ML-r2SCAN+rVV10 gives Co2Ag3 (Immm, orthorhombic) a ΔHf of 0.2 eV per atom.
ML-r2SCAN+rVV10 predicts that Y6GaTe2Se3 (Pmmm, orthorhombic) has a ΔHf of -1.7 eV per atom.
ML-r2SCAN gives Ru5AuGa6 (Immm, orthorhombic) a ΔHf of -0.3 eV per atom.
ML-r2SCAN gives Zr42Ta21V3Sn6Mo8 (Pn-3m, cubic) a ΔHf of -0.1 eV per atom.
ML-r2SCAN predicts that ScTaCSe (P63mc, hexagonal) has a ΔHf of -1.1 eV per atom.
ML-r2SCAN+rVV10 gives Sc2HfSn3 (P-3m1) a ΔHf of -0.5 eV per atom.
ML-r2SCAN gives LaY13MnNi2AgPd2 (R3m, rhombohedral) a ΔHf of -0.2 eV per atom.
ML-r2SCANh gives Y11CuGa20Se48 (C2, monoclinic) a ΔHf of -1.2 eV per atom.
ML-r2SCAN+rVV10 gives Cs3SbO4 (P2/c, monoclinic) a ΔHf of -1.7 eV per atom.
ML-r2SCAN+rVV10 gives Y2ScRh2S4 (I4132, cubic) a ΔHf of -1.7 eV per atom.
ML-r2SCAN+rVV10 predicts that Cu2MnV3S8 (P-1, triclinic) has a ΔHf of -0.9 eV per atom.
ML-r2SCAN gives La6Zn9InRh8Au6 (C2/m, monoclinic) a ΔHf of -0.7 eV per atom.